Values estimated by a neural network for possibly hypothetical materials (not simulated directly)

Task: estimate the ML-HSE06+SOC result for the In0.375Al0.3125Ga0.3125P–In0.5625Al0.4375As heterointerface on a (001) GaAs substrate (remark: this method failed a lab check).
Answer: valence band step from In0.5625Al0.4375As to In0.375Al0.3125Ga0.3125P -0.6 eV

Task: estimate the ML-r2SCAN+rVV10 with HSE06 band edges result for the La(0001) [P63/mmc]/CaZrO3(010) [Pnma] interface (remark: this method failed a lab check).
Answer: electron barrier height 0.9 eV

Task: estimate the ML-r2SCAN+rVV10 result for amorphous 65SiO2–35CaO (mol%) (remark: a learned potential made the glass).
Answer: formation energy -3.1 eV/atom

Q: What does ML-r²SCAN give for ZnGaLa3O7 (Cmme, No. 67) (calculated at 300 K)?
A: The lattice contribution to thermal conductivity in the isotopically pure limit is 2.6 W/m·K.